# Predictions of a model fitted to DFT for possibly hypothetical materials (not simulated directly)

Compound; Symmetry; Method; Static dielectric constant ε_0
Lu2Th2ZnCu2Ir2S12; C2/m; ML-DFT-r2SCAN; 18.2
LuCuO2; P3m1; ML-r2SCANh; 11.7
CrSnO4; Cmmm; ML-r2SCAN+U and PBEsol+U; 22.8
BZn2SbO6; R3; ML-DFT-r2SCAN; 13.0
Ag2La2Ti3O10; I4/mmm; ML-DFT-r2SCAN; 94
Na2ZrZnO4; P2_12_12_1; ML-PBE0; 13.9
NaNd4Ag3Se6S2; P2_12_12_1; ML-r2SCANh; 16.6
Ba2Al2Sn2O9; Pbcn; ML-DFT-r2SCAN; 10.4
Cu3TaTe4; P-43m; ML-r2SCANh; 8.3
CsRbGeO3; C2/m; ML-PBE0; 8.5
Rb3Ca3GaAs4; P6_3mc; ML-r2SCAN and r2SCAN+rVV10; 12.0
La3InMnS7; P2_1; ML-r2SCAN and PBEsol+U; 19.5
Rb2AgLuF6; I4/m; ML-DFT-HSE06; 9.9
Y3FeW2O12; Pca21; ML-DFT-r2SCAN; 24.6
Hf2Se3S; Pmn2_1; ML-r2SCAN and r2SCAN+rVV10; 29.3
LiAl2AsO5F2; C2/c; ML-DFT-r2SCAN; 7.8
CsBa5LuAl2SiS12; P2_1; ML-r2SCAN and r2SCAN+rVV10; 11.3
Mg2CoF4; P4_122; ML-r2SCAN+U, with HSE06's ε∞; 5.63
RuAsI; P2_1/c; ML-DFT-r2SCAN; 20.7
YSiO2N; Cmcm; ML-DFT-HSE06; 11.2
Rb9Al6B18Br3O40; Fmm2; ML-r2SCAN+U, with HSE06's ε∞; 5.32
Na6Ge2O7; P2_1/c; ML-DFT-r2SCAN; 6.7
Be2V2O7; C2/m; ML-r2SCANh; 19.4
Bi2MoO6; C2/c; ML-DFT-r2SCAN; 40.8
BaAl2SiS6; P1; ML-DFT-r2SCAN; 11.6
Tl4SiSe4; Cc; ML-r2SCAN and r2SCAN+rVV10; 26.1
Bi2Te7Pb4WSe2; Pbcn; ML-HSE06+D3; 66
SbP5O14; Pnma; ML-r2SCAN and r2SCAN+rVV10; 8.4
LaBi2Te4I; P63mc; ML-r2SCANh; 27.0
Ba3B3NbSi2O14; P321; ML-DFT-r2SCAN; 10.7
Ca2RhGa3ZrSi2O14; C2; ML-DFT-HSE06; 13.8
Ag2MgGeSe4; Pc; ML-HSEsol; 8.6